ML estimates for known or invented materials (not first-principles results):

Calculations on Hf₆Cr₂InMoN₅ (space group Cmcm, No. 63) with ML-r²SCAN yield a maximum spin moment within an atomic sphere of 2.16 μ_B. Calculations on NiFeGaO₄ (space group P1, No. 1) (temperature: 300 K) with ML-r²SCAN+U yield a lattice thermal conductivity of a polycrystal with 100 nm grains of 7.9 W/m-K. Calculations on Ti substituting for Al (Ti_Al) in In₃AlAs₄ (space group P4̄3m, No. 215) with ML-r²SCAN+rVV10 with HSE06 band edges (remark: further charges may be stable) yield a donor level (1+/0) below Ec of 0.38 eV. Calculations on an interstitial B atom (Bᵢ) in Sc₂TeS₂ (space group Immm, No. 71) with ML-r²SCAN+rVV10, against HSE06's band edges yield an energy separation between the deepest defect level and the nearest band edge of 0.58 eV. Calculations on ZnGaAg₂Si₂ (space group P6̄m2, No. 187) with ML-r²SCAN yield a TD of 251 K. With ML-r²SCAN, we obtain for Cr₃CoNi₁₂ (space group Pm3̄m, No. 221) an interband part of Im ε(ω) at a photon energy of 2 eV of 29.9. Calculations on Mg₅Ru (space group P4/mmm, No. 123) with ML-r²SCAN yield an abs(P(EF)) of 3.1 %. Calculations on Ti2RuIr2Ge2 (space group R3m) (at 300 K) with ML-r²SCAN yield a median τph (heat carriers) of 15.7 ps. With ML-r²SCAN, we obtain for Sc₂VGe₂BiB₆ (space group P1, No. 1) a tensile modulus of 206 GPa. With ML-r²SCAN, we obtain for a RaMn₃(PO₄)₃(110) slab (space group Imma, No. 74) an estimated surface bandgap Eg of 0.02 eV. Calculations on BaMgZn₂Ga₂ (space group P3̄m1, No. 164) with ML-r²SCAN yield an interband part of Im ε(ω) at a photon energy of 2 eV of 26.5. With ML-r²SCAN, we obtain for Sr₆SiSn₉O₂₀ (space group P1̄, No. 2) a tensile modulus of 75 GPa. With ML-r²SCAN, we obtain for La₆Mn₆Ir₂Rh₃ (space group Amm2, No. 38) an A^U of 0.267. With ML-r²SCAN+rVV10, we obtain for Ba₂Ag₂ThSe₅ (space group C2/m, No. 12) a widest phononic band gap of 2 cm⁻¹. With ML-r²SCAN, we obtain for Sr₃CaPdO₆ (space group R3̄c, No. 167) an electronic polarisability of 20.0 Å³ per formula unit. With ML-r²SCAN+rVV10, we obtain for Pt₂Br₃F₅ (space group P2/c, No. 13) an electron effective mass for density of states calculations of 3.7 m0. Calculations on the (10-11) surface of Ba3(InO3)2 (space group R-3c) with ML-r²SCAN yield a filled surface-state position with respect to the VB maximum of 0.235 eV. Calculations on Na₄Sc₃PuS₈ (space group R3̄m, No. 166) with ML-r²SCAN+rVV10 and r²SCAN yield a max. polar LO freq. of 351 cm⁻¹. Calculations on MnV4Ag2Te2PtS8 (space group P-4m2) with ML-r²SCAN+rVV10 yield an abs(P(EF)) of 1.8 %. Calculations on Sr₂Cu(AsO₄)₂ (space group C2/m, No. 12) with ML-r²SCAN with spin–orbit coupling yield a r2SCAN band gap with spin-orbit coupling of 2.12 eV. With ML-r²SCAN, we obtain for Ni₆RhCo (space group P6̄m2, No. 187) a net spin moment of 0.950 Bohr magnetons per atom. With ML-r²SCAN shifted to the HSE06 gap, we obtain for YTh₂TaO₈ (space group I4̄m2, No. 119) a photovoltaic efficiency limit of a 0.5 μm film from direct optical transitions of 0.0 %. With ML-HSE, we obtain for Ba₃BeBiO₇ (space group Pna2₁, No. 33) a birefringence of 0.093. With ML-r²SCAN, we obtain for MnCuAl₂ (space group P4/mmm, No. 123) an absorption cross section per unit volume of a small sphere in water from 400 to 700 nm of 15.1 μm²/μm³.